Properties predicted by machine learning for possibly hypothetical materials (not first-principles results)

Calculations on Re3Lu on amorphous ZrO2 with ML-r2SCAN (remark: a learned potential made the glass; this method failed a lab check) yield an effective gate work function φ$_m$,eff of 3.7 eV.

With ML-r2SCAN, we obtain for ZnSi on amorphous ZrO2 (remark: a learned potential made the glass; this method failed a lab check) an effective gate work function φ$_m$,eff of 3.9 eV.

Calculations on a-ZrO$_2$ covered by Zr$_3$Mo with ML-r2SCAN (remark: a learned potential made the glass; this method failed a lab check) yield an effective gate work function φ$_m$,eff of 3.7 eV.

With ML-r2SCAN, we obtain for Ba3Ru on amorphous SiO2 (remark: a learned potential made the glass; this method failed a lab check) an effective gate work function φ$_m$,eff of 2.8 eV.

With ML-r2SCAN, we obtain for a-HfSiO$_4$ covered by crystalline Nb$_3$SbN$_4$, with 2 O/nm² at the interface (remark: a learned potential made the glass; this method failed a lab check) an effective gate work function φ$_m$,eff of 4.6 eV.

With ML-r2SCAN, we obtain for a-Al$_2$O$_3$ covered by crystalline V$_3$Pb, with 7 O/nm² at the interface (remark: a learned potential made the glass; this method failed a lab check) an effective gate work function φ$_m$,eff of 4.2 eV.

Calculations on a-HfSiO$_4$ covered by crystalline Ba$_3$Zr with ML-r2SCAN (remark: a learned potential made the glass; this method failed a lab check) yield an effective gate work function φ$_m$,eff of 3.6 eV.

Calculations on a-ZrO$_2$ covered by WIr$_3$ with ML-r2SCAN (remark: a learned potential made the glass; this method failed a lab check) yield an effective gate work function φ$_m$,eff of 4.6 eV.

Calculations on a-SiO$_2$ covered by Mn$_3$W with ML-r2SCAN (remark: a learned potential made the glass; this method failed a lab check) yield an effective gate work function φ$_m$,eff of 4.2 eV.

Calculations on a-ZrO$_2$ covered by Zr$_3$Ta with ML-r2SCAN (remark: a learned potential made the glass; this method failed a lab check) yield an effective gate work function φ$_m$,eff of 3.7 eV.

Calculations on a-HfSiO$_4$ covered by NbZr, with 4.5 O/nm² at the interface with ML-r2SCAN (remark: a learned potential made the glass; this method failed a lab check) yield an effective gate work function φ$_m$,eff of 4.0 eV.

With ML-r2SCAN, we obtain for a-ZrO$_2$ covered by crystalline W$_3$Zr (remark: a learned potential made the glass; this method failed a lab check) an effective gate work function φ$_m$,eff of 3.8 eV.

With ML-r2SCAN, we obtain for a-ZrO$_2$ covered by crystalline CrHf (remark: a learned potential made the glass; this method failed a lab check) an effective gate work function φ$_m$,eff of 3.6 eV.

Calculations on HfV on amorphous SiO2 with ML-r2SCAN (remark: a learned potential made the glass; this method failed a lab check) yield an effective gate work function φ$_m$,eff of 3.7 eV.

With ML-r2SCAN, we obtain for a-Al$_2$O$_3$ covered by largely disordered LuPt, with 7 O/nm² at the interface (remark: a learned potential made the glass; this method failed a lab check) an effective gate work function φ$_m$,eff of 4.0 eV.

With ML-r2SCAN, we obtain for Sb3Ni on amorphous HfO2 (remark: a learned potential made the glass; this method failed a lab check) an effective gate work function φ$_m$,eff of 4.7 eV.

Calculations on a-HfSiO$_4$ covered by SbW with ML-r2SCAN (remark: a learned potential made the glass; this method failed a lab check) yield an effective gate work function φ$_m$,eff of 4.7 eV.

With ML-r2SCAN, we obtain for Ta3Ca on amorphous HfO2 with 7 O/nm² between them (remark: a learned potential made the glass; this method failed a lab check) an effective gate work function φ$_m$,eff of 3.3 eV.

With ML-r2SCAN, we obtain for a-ZrO$_2$ covered by Ni$_3$V (remark: a learned potential made the glass; this method failed a lab check) an effective gate work function φ$_m$,eff of 4.3 eV.

With ML-r2SCAN, we obtain for a-HfO$_2$ covered by CoCu, with 2 O/nm² at the interface (remark: a learned potential made the glass; this method failed a lab check) an effective gate work function φ$_m$,eff of 4.6 eV.

With ML-r2SCAN, we obtain for a-SiO$_2$ covered by HfPt (remark: a learned potential made the glass; this method failed a lab check) an effective gate work function φ$_m$,eff of 3.9 eV.

With ML-r2SCAN, we obtain for a-ZrO$_2$ covered by largely disordered CdRh, with 2 O/nm² at the interface (remark: a learned potential made the glass; this method failed a lab check) an effective gate work function φ$_m$,eff of 4.8 eV.

Calculations on crystalline WZrN2 on amorphous HfSiO4 with 7 O/nm² between them with ML-r2SCAN (remark: a learned potential made the glass; this method failed a lab check) yield an effective gate work function φ$_m$,eff of 4.9 eV.

Calculations on a-Al$_2$O$_3$ covered by FeSb, with 7 O/nm² at the interface with ML-r2SCAN (remark: a learned potential made the glass; this method failed a lab check) yield an effective gate work function φ$_m$,eff of 5.4 eV.